* Ca8Ga2Ru4O21 [P21/c]: ML-HSE electronic permittivity 5.68
* CsLiRhF6 [P312]: ML-r²SCAN electronic permittivity 2.38
* monoclinic CaSiSe₃ [No. 5]: ML-HSE electronic permittivity 5.27
* trigonal Au₃CsSe₂ [No. 164]: ML-r2SCANh electronic permittivity 5.47
* monoclinic NiYBaO₄ [No. 11]: ML-HSE electronic permittivity 4.60
* monoclinic HoBa₂Cl₇ [No. 14]: ML-HSE electronic permittivity 3.11
* monoclinic VTaO₅ [No. 9]: ML-r²SCAN electronic permittivity 4.63
* monoclinic ordered SnSSe₃ [No. 14]: ML-HSE electronic permittivity 8.7
* SnGaF5 [P212121]: ML-r²SCAN electronic permittivity by r2SCAN 2.75
* Na2Y2Tb2TeO10 [P21/c]: ML-r²SCAN electronic permittivity 3.55
* Th3Sb4 [I-43d]: ML-r²SCAN electronic permittivity by r2SCAN 26.4
* triclinic barium silicofluoride [No. 2]: ML-HSE electronic permittivity 2.16
* painite (CaAl₉ZrO₁₈B): ML-r²SCAN electronic permittivity 3.27
* monoclinic HfZn₂O₄ [No. 9]: ML-HSE electronic permittivity 3.82
* monoclinic VInAsO₆ [No. 15]: ML-HSE electronic permittivity 4.66
* Na2Li(NH2)3 [P42/m]: ML-HSE electronic permittivity 2.49
* hexagonal NaGeP [No. 186]: ML-r²SCAN electronic permittivity by r2SCAN 8.8
* monoclinic Be₃Pa₂SrB₆O₁₈ [No. 8]: ML-HSE06, on the structure from r2SCAN electronic permittivity 3.09
* Al2SnS4 [Pnna]: ML-HSE electronic permittivity 6.00
* orthorhombic YLaSeSO [No. 62]: ML-r²SCAN electronic permittivity by r2SCAN 6.01
* triclinic Cu₂Li₄SbAsS₈ [No. 1]: ML-r²SCAN electronic permittivity by r2SCAN 6.26
* La4Ti3O12 [P31c]: ML-r2SCANh electronic permittivity 4.95
* triclinic YInB₂O₆ [No. 2]: ML-HSE electronic permittivity 3.24
* ZnGeTeO6 [P312]: ML-r²SCAN electronic permittivity by r2SCAN 3.90
* BaMg2Si3O9 [P-1]: ML-HSE electronic permittivity 2.70
* triclinic AlCsSe₂ [No. 2]: ML-HSE electronic permittivity 3.75
* triclinic AgV₃Sr₂NaAs₃O₁₈ [No. 2]: ML-r²SCAN electronic permittivity by r2SCAN 3.59
* monoclinic Ta₇SbO₂₀ [No. 11]: ML-HSE electronic permittivity 4.39
* monoclinic Sn₂TlRb₂I₂Br₅ [No. 11]: ML-r2SCAN and r2SCAN+rVV10 electronic permittivity 4.40
* monoclinic HfZr₂O₆ [No. 14]: ML-r²SCAN electronic permittivity by r2SCAN 4.75
* rhombohedral Na₂SeI₆ [No. 148]: ML-r²SCAN electronic permittivity by r2SCAN 5.72
* orthorhombic yttrium orthotantalate [No. 52]: ML-r²SCAN electronic permittivity by r2SCAN 4.42